Estimated by a model fitted to DFT

diamond cubic Si (Fd-3m), aluminum substituting for silicon beside silver at a silicon site | ML-estimated HSE06 | energy released by the reaction Ag_Si(0) + Al_Si(-1) → Ag_Si–Al_Si(-1) 0.75 eV
c-BAs, As on B's site next to interstitial Cr | ML-predicted HSE06 | binding energy of the complex formed via As_B(0) + Cr_i(0) → As_B–Cr_i(0) 0.88 eV